Machine-learning estimates, not calculations

surrogate r2SCAN+rVV10 predicts that hexagonal niobium nitride (10-10) deposited on cuprite cuprous oxide (110) (remark: this method failed a lab check: work of separation) has a work of separation of 1.39 J/m².